Estimates, from a fitted model

# ML-estimated lattice constant a [angstroms]; ML-estimated Debye temperature [kelvin]
LuPd2Pt (Fm-3m, no. 225) = 4.062 275
Cs2Ti0.63Sn0.37Br6 (Fm-3m, no. 225) = 11.59 117
MgIn2SiAs4 (I-42m, no. 121) = 5.874 276
SrTl1.7S0.3 (P63/mmc, no. 194) = 6.117 148
NbSnB (F-43m, no. 216) = 4.853 414
BaTiSi3S9 (P-6c2) = 8.70 298
Li2.1As0.21Se0.79 (Fm-3m) = 6.62 409
Nd2Cu2GeO7 (P-421m, no. 113) = 6.94 420
BaNa2P4O12 (P4/nbm) = 9.58 402
Sr5Re3NO18 (P63cm, no. 185) = 7.75 305
P2Al3Sb (F-43m, no. 216) = 5.674 409
zirconium tetrabromide (I41/amd, no. 141) = 9.90 128
SmSiPt (P-62m, no. 189) = 5.443 257
NbRu3 (Pm-3m) = 3.675 437
TaFe1.7Ag0.3 (P63/mmc, no. 194) = 5.474 351
GdTm2Si2 (I4/mmm, no. 139) = 6.253 295
Sr3Cu2(ClO2)2 (I4/mmm, no. 139) = 3.943 350
Ba0.28Sr0.72SnF4 (P4/nmm, no. 129) = 4.688 254
KNi2S1.84Ga0.16 (I4/mmm, no. 139) = 4.202 262
Rb2Sr2S3O12 (P213) = 9.39 310
SmFe0.5Ru0.5AsO0.9F0.1 (P4/nmm) = 3.967 309
PrTi2Co10 (I4/mmm, no. 139) = 6.86 351
EuAl1.6Co0.4Si2 (I4/mmm) = 4.408 374
Nb2P0.16As0.84C (P63/mmc, no. 194) = 3.308 529